Neural-network predictions (not first-principles results):

Compound; Symmetry; Case; Functional; Remark; Result
AuGa on AlGaSb2(001); -; -; ML-r²SCAN with HSE06 band edges; this method failed a lab check; electron barrier 0.55 eV
crystalline Zr3LuC4/ZrO2 gate stack, with 7 O/nm² at the interface; -; -; ML-r2SCAN meta-GGA; "a learned potential made the glass; this method failed a lab check"; effective work function 3.87 eV
interface of ZnO with InGaN (25% In) on Al0.875Ga0.125N(0001); -; -; ML-HSE06 + spin-orbit coupling; this method failed a lab check; electron barrier from the first layer into the second -0.34 eV
SrFeF5; P2_1/c, #14; interchange of one Sr atom and one Fe atom, charge: 0; ML-r²SCAN+U; -; energy to exchange two nearby atoms 2.57 eV
TcNiSi2; P21/m; -; ML-r2SCAN meta-GGA; -; estimated band gap 0.00 eV
Y2GeS; P6_222, #180; -; ML-r²SCAN+rVV10; -; bulk modulus 79 GPa
CuRhIrCo; I-4m2; (112) surface; ML-r2SCAN meta-GGA; -; work function 5.08 eV
amorphous S0.57Te0.39As0.04; -; -; ML-r²SCAN+rVV10; a learned potential made the glass; Young's modulus 15.2 GPa
amorphous Al0.48Si0.45Na0.07O1.66; -; -; ML-r2SCAN meta-GGA; a learned potential made the glass; static dielectric constant 5.85
ordered SrHf0.75Ti0.25O3; P-1, #2; -; ML-r2SCAN meta-GGA; -; mean electron effective mass 0.99 electron masses
AuSb2/ZnS(110) Schottky junction; -; -; ML-r2SCAN meta-GGA; -; interface energy 0.90 J/m²
Hf; P63/mmc; dilute Ru solute; ML-r2SCAN meta-GGA; -; heat of solution from its element 0.50 eV
Sc3AlO6; R-3, #148; iridium atom occupying a scandium lattice site (Ir_Sc), in the growth that favours it most; ML-r²SCAN with HSE06 band edges; further charges may be stable; formation energy with Fermi level in mid gap 1.71 eV
Ba6N3H2I; P-3m1, #164; (11-20)-oriented surface; ML-r2SCAN meta-GGA; -; ionization potential 2.52 eV
AcLaY2Sc4O12; P21/c; -; ML-r²SCAN+rVV10; -; mean electron effective mass 2.22 electron masses
Ba2Mo2C3; P21212; -; ML-r2SCAN meta-GGA; -; bulk modulus 84 GPa
In0.3125Ga0.6875As0.125Sb0.875/InAs0.5625Sb0.4375 on GaSb(001); -; -; ML-HSE06 + spin-orbit coupling; this method failed a lab check; electron barrier from the first layer into the second -0.42 eV
Ca3HfP2Se2; Cm, #8; -; ML-r²SCAN+rVV10; -; mean lattice thermal conductivity with one isotope of each element at 300 K by the Boltzmann equation in r2SCAN 4.5 W/(m K)
ZnTiO3; Pnma, #62; -; ML-HSE06 hybrid DFT; -; formation energy -2.48 eV per atom
amorphous La0.49Zr0.28Ba0.23O1.53; -; -; ML-r²SCAN+rVV10; a learned potential made the glass; formation energy -3.58 eV/atom
SrMg30NiO32; P4/mmm, #123; -; ML-r²SCAN+U; without LO-TO splitting; highest zone-center phonon frequency 659 cm⁻¹
amorphous Zn0.81W0.19; -; -; ML-r2SCAN meta-GGA; a learned potential made the glass; formation energy 0.24 eV/atom
AgCO2F2; P2_1/c, #14; -; ML-r2SCAN meta-GGA; -; static dielectric constant 7.1
amorphous Fe0.56Ta0.23B0.21; -; -; ML-r2SCAN meta-GGA; a learned potential made the glass; density 10.60 g/cm³
Cs6Mg2(CO3)4(SO4); Fd-3; at 300 K; ML-r2SCAN meta-GGA; -; isotopically pure lattice thermal conductivity 0.62 W/(m K)
C6F6BrN5; P21; -; ML-r²SCAN+rVV10; -; hole mass 10.7 m_e
Cs4Cu2BiP; Amm2, #38; (010)-oriented surface; an ML model of the study of adsorption in HSE06+D4 (starting from r²SCAN's structures); -; adsorption energy of S by HSE06+D4 -1.59 eV
Fe(110)/single-layer BiOCl; -; -; ML-r²SCAN+rVV10 with HSE06 band edges; this method failed a lab check; electron barrier -0.40 eV
SmPt2Si2; P4/nmm, #129; (101)-oriented surface; ML-r2SCAN meta-GGA; -; surface energy 1.49 J/m²
CoCa3Ru2(TaO4)6; P1, #1; -; ML-r²SCAN+U; -; estimated band gap 0.50 eV
SiCr3; P2_1/c, #14; -; ML-r2SCAN meta-GGA; -; formation energy -0.09 eV per atom
interface of AlAsSb (25% Sb) with InAlAs (50% In) on InP(110); -; -; ML-HSE06 + spin-orbit coupling; this method failed a lab check; electron barrier from the first layer into the second -0.32 eV